Approximate values from a learned model for materials that may not exist

When K3IrPd2Sb3 (space group P-62m) is calculated with ML-r2SCAN, the interband ε2 (1.25 eV) is 11.2.
We ran ML-r2SCAN on Ca3Mg2 (space group P4/mbm) and found that its interband ε2 (1.25 eV) is 11.6.
When ZrAuSn (space group P6_3/mmc) is calculated with ML-r2SCAN, the interband ε2 (1.25 eV) is 27.1.
When RhAu2Al2 (space group I4/mmm) is calculated with ML-r2SCAN, the interband ε2 (1.25 eV) is 22.6.
When Mg9TiCr3Ni12Hg3 (space group Im-3m) is calculated with ML-r2SCAN, the interband ε2 (1.25 eV) is 31.0.
We ran ML-r2SCAN on Zr3FeO (space group Pm-3m) and found that its interband ε2 (1.25 eV) is 27.4.
When Y2Nb2ZnInAg6Ge8 (space group P-4m2) is calculated with ML-r2SCAN, the interband ε2 (1.25 eV) is 30.7.
We ran ML-r2SCAN on Cu3GeSe3S (space group P1) and found that its interband ε2 (1.25 eV) is 2.23.